Estimated by a model fitted to DFT

Within ML-predicted HSE06, W on Al's site next to Zn on Al's site in wurtzite AlN (P63mc) (remark: shallow levels aren't counted) is found to have an E_c − ε(-/2-) of 0.18 eV.

Within estimated HSE06, a hydrogen interstitial defect paired with an arsenic substitutional on oxygen in orthorhombic hafnium(IV) oxide (Pca2₁, orthorhombic) (remark: shallow levels aren't counted) is found to have an E_c − ε(0/2-) of 1.8 eV.

An yttrium substitutional on germanium paired with an arsenic substitutional on germanium in argutite (germanium(IV) oxide) was studied in estimated HSE06 (remark: shallow levels aren't counted), where its E_c − ε(+/0) equals 3.37 eV.

Within estimated HSE06, a hydrogen interstitial defect paired with a molybdenum substitutional on boron in cubic boron nitride (remark: shallow levels aren't counted) is found to have an E_c − ε(2+/+) of 3.47 eV.

Sr on Zr's site next to a vacancy of Zr in monoclinic ZrO2 (P21/c) was studied in ML-estimated HSE06 (remark: shallow levels aren't counted), where its E_c − ε(4-/6-) equals 2.42 eV.

Li on Ga's site next to interstitial H in InGaZnO4 (P2/m) (an ordered alloy) was studied in ML-HSE06 (remark: shallow levels aren't counted), where its E_c − ε(+/0) equals 2.56 eV.

Within ML-estimated HSE06, a beryllium interstitial defect paired with a substitutional fluorine atom in diamond cubic elemental silicon (Fd3̄m, cubic) (remark: shallow levels aren't counted) is found to have an E_c − ε(+/0) of 0.4 eV.

Interstitial silicon paired with a boron substitutional on silicon in β-trisilicon tetranitride was studied in ML-HSE06 (remark: shallow levels aren't counted), where its E_c − ε(-/3-) equals 0.45 eV.

Within ML-estimated HSE06, a vanadium interstitial defect paired with a silicon substitutional on oxygen in hexagonal lanthanum sesquioxide (P3̄m1, trigonal) (remark: shallow levels aren't counted) is found to have an E_c − ε(3+/2+) of 2.49 eV.

A sulfur substitutional on oxygen paired with a sulfur substitutional on oxygen in theta-aluminum(III) oxide (C2/m, monoclinic) was studied in ML-predicted HSE06 (remark: shallow levels aren't counted), where its E_c − ε(2+/0) equals 4.57 eV.

A nickel interstitial defect paired with a phosphorus substitutional on indium in CuAu-I ordered In₀.₅Ga₀.₅As (P4̄m2, tetragonal) (chemically ordered alloy) was studied in ML-estimated HSE06 (remark: shallow levels aren't counted), where its E_c − ε(2+/+) equals 0.3 eV.

A hydrogen interstitial defect paired with a tungsten substitutional on tin in cassiterite (tin(IV) oxide) was studied in ML-estimated HSE06 (remark: shallow levels aren't counted), where its E_c − ε(2+/+) equals 0.58 eV.